* NbO on a H-terminated diamond(001) substrate: ML-r2SCAN with HSE06 band edges (remark: this method failed a lab check) electron barrier 4.74 eV
* bilayer MoZnTeO6: ML-r2SCAN+rVV10 (remark: this method failed a lab check) work of separation 0.539 J/m²
* Be₂FePt₄Se₂S₅ (P222₁): ML-DFT-r2SCAN electronic permittivity by r2SCAN 12.4
* Cs₂PdAs₂ (Cmcm): ML-r2SCAN and r2SCAN+rVV10 electronic permittivity 7.04